Estimates for ideal, clean interfaces

At the ML-predicted r2SCAN+rVV10 level, Bi$_{2}$O$_{2}$Se(103) [I4/mmm] with an Au$_{2}$O$_{3}$(110) [Fdd2] overlayer shows a work of separation (WoS) of 2.23 J m⁻².
According to ML-predicted r2SCAN+rVV10, Cmc21 Bi2SiO5(110) on I41/a CaZnF4(001) has a work of separation (WoS) of 0.62 J m⁻².
At the ML-predicted r2SCAN+rVV10 level, Sr(0001) [P6$_{3}$/mmc] with a Mo(100) [Im-3m] overlayer shows a work of separation (WoS) of 1.72 J m⁻².
At the ML-predicted r2SCAN+rVV10 level, Ca$_{2}$PI(10-14) [R-3m] with a Ni$_{3}$Se$_{2}$(01-12) [R32] overlayer (remark: this method failed a lab check: work of separation) shows a work of separation (WoS) of 0.65 J m⁻².
According to ML-predicted r2SCAN+rVV10, YPd$_{3}$(110) [Pm-3m] with a PtGe(101) [Pnma] overlayer has a work of separation (WoS) of 2.93 J m⁻².
At the ML-predicted r2SCAN+rVV10 level, P6/mmm MgB2(10-11) on P-6m2 TaN(10-10) shows a work of separation (WoS) of 2.14 J m⁻².
At the ML-predicted r2SCAN+rVV10 level, TaGe$_{2}$(10-10) [P6$_{2}$22] with a Ni$_{3}$Si(110) [Pm-3m] overlayer shows a work of separation (WoS) of 4.36 J m⁻².
At the ML-predicted r2SCAN+rVV10 level, R-3 Pd20Te7(11-20) on Fm-3m Rh2P(111) shows a work of separation (WoS) of 2.5 J m⁻².
According to ML-predicted r2SCAN+rVV10, P63/mmc GaS(0001) on Fd-3m C(110) has a work of separation (WoS) of 0.32 J m⁻².
At the ML-predicted r2SCAN+rVV10 level, HfS$_{3}$(001) [P2$_{1}$/m] with an YbHg(100) [Pm-3m] overlayer (remark: this method failed a lab check: work of separation) shows a work of separation (WoS) of 2.2 J m⁻².
According to ML-predicted r2SCAN+rVV10, CaF$_{2}$(111) [Fm-3m] with a RbF(100) [Fm-3m] overlayer has a work of separation (WoS) of 0.26 J m⁻².
According to ML-predicted r2SCAN+rVV10, TlI(010) [Cmcm] with an AlTi$_{4}$N$_{3}$(0001) [P6$_{3}$/mmc] overlayer (remark: this method failed a lab check: work of separation) has a work of separation (WoS) of 1.3 J m⁻².
According to ML-predicted r2SCAN+rVV10, R-3m PtCoO2(0001) on C2/m Lu2Si2O7(010) (remark: this method failed a lab check: work of separation) has a work of separation (WoS) of 1.96 J m⁻².
According to ML-predicted r2SCAN+rVV10, TiC(100) [Fm-3m] with a SrMg(100) [Pm-3m] overlayer has a work of separation (WoS) of 1.87 J m⁻².
According to ML-predicted r2SCAN+rVV10, Sc(0001) on GaN(11−20) (wurtzite structure) (remark: this method failed its lab check) has an interfacial cleavage energy of 3.44 J m⁻².
According to ML-predicted r2SCAN+rVV10, Cs(111) [Im-3m] with an In(101) [I4/mmm] overlayer has a work of separation (WoS) of 0.62 J m⁻².
According to ML-predicted r2SCAN+rVV10, WS$_{2}$(0001) [P6$_{3}$/mmc] with a SrIn$_{2}$P$_{2}$(0001) [P6$_{3}$/mmc] overlayer has a work of separation (WoS) of 0.56 J m⁻².
According to ML-predicted r2SCAN+rVV10, Pnma YScO3(110) on Fdd2 PtF4(010) has a work of separation (WoS) of 2.29 J m⁻².
According to ML-predicted r2SCAN+rVV10, InN(11-20) [P6$_{3}$mc] with a ThN(111) [Fm-3m] overlayer (remark: this method failed a lab check: work of separation) has a work of separation (WoS) of 3.37 J m⁻².
At the ML-predicted r2SCAN+rVV10 level, Zr(10-10) [P6$_{3}$/mmc] with an AuSn(10-10) [P6$_{3}$/mmc] overlayer shows a work of separation (WoS) of 2.85 J m⁻².
According to ML-predicted r2SCAN+rVV10, InTe(110) [Fm-3m] with a Rh(111) [Fm-3m] overlayer has a work of separation (WoS) of 2.17 J m⁻².
At the ML-predicted r2SCAN+rVV10 level, Fm-3m CeO2(111) on P-3m1 AgScSe2(10-10) shows a work of separation (WoS) of 1.19 J m⁻².
At the ML-predicted r2SCAN+rVV10 level, ZnO(11-20) [P6$_{3}$mc] with a C(110) [Fd-3m] overlayer shows a work of separation (WoS) of 1.74 J m⁻².
According to ML-predicted r2SCAN+rVV10, Fd-3m LaPt2(100) on Fm-3m RaF2(111) (remark: this method failed a lab check: work of separation) has a work of separation (WoS) of 1.26 J m⁻².
At the ML-predicted r2SCAN+rVV10 level, LaGa$_{2}$(10-12) [P6/mmm] with a TaN(100) [Fm-3m] overlayer shows a work of separation (WoS) of 1.71 J m⁻².
According to ML-predicted r2SCAN+rVV10, Pm-3m NbIr3(110) on R-3c Zr3O(10-11) has a work of separation (WoS) of 5.3 J m⁻².
According to ML-predicted r2SCAN+rVV10, Ti$_{3}$B$_{4}$(001) [Immm] with an YSi$_{2}$(103) [I4$_{1}$/amd] overlayer has a work of separation (WoS) of 2.92 J m⁻².
At the ML-predicted r2SCAN+rVV10 level, the Ca(111)/KMgF$_{3}$(110) interface (remark: this method failed a lab check: a work of adhesion's change between two substrates) shows an interfacial cleavage energy of 0.63 J m⁻².
At the ML-predicted r2SCAN+rVV10 level, C2/m Ga2O3(100) on Imma Zn2SnO4(001) [spinel (100)] shows a work of separation (WoS) of 2.25 J m⁻².
At the ML-predicted r2SCAN+rVV10 level, Fm-3m Co2MnSn(100) on P63/mmc V2GaC(0001) shows a work of separation (WoS) of 5.19 J m⁻².
At the ML-predicted r2SCAN+rVV10 level, CaAg(111) [Cmcm] with a TaNi$_{2}$(001) [I4/mmm] overlayer shows a work of separation (WoS) of 2.64 J m⁻².
According to ML-predicted r2SCAN+rVV10, PbBrF(001) [P4/nmm] with a CdSnAs$_{2}$(110) [I-42d] overlayer has a work of separation (WoS) of 0.29 J m⁻².